Machine-learning estimates, not calculations

Calculations on a Pt (111)/ZrAl3 (001) junction with surrogate r²SCAN+rVV10 yield a work of separation of 5.11 J m⁻². With surrogate r²SCAN+rVV10, we obtain for a BiO2 (100)/trigonal GeO2 (10-10) junction a work of separation of 1.52 J m⁻². Calculations on a Ca3AsN (110)/NaHoS2 (0001) junction with surrogate r²SCAN+rVV10 yield a work of separation of 1.12 J m⁻². Calculations on an YB12 (111)/TmTl (110) junction with surrogate r²SCAN+rVV10 yield a work of separation of 3.21 J m⁻². With surrogate r²SCAN+rVV10, we obtain for Fm-3m Co(110) on I41/a BaWO4(101) (remark: this method failed a lab check: work of separation) a work of separation of 0.69 J m⁻². With surrogate r²SCAN+rVV10, we obtain for Pt (111) deposited on C54-type TiSi2 (111) (remark: this method has passed no lab check, and failed one on pairs that react) a work of separation of 4.09 J m⁻². Calculations on a Ge (110)/Mg2Si (111) junction with surrogate r²SCAN+rVV10 yield a work of separation of 1.06 J m⁻². Calculations on a SrSn (010)/Mo2C (111) junction with surrogate r²SCAN+rVV10 yield a work of separation of 1.89 J m⁻².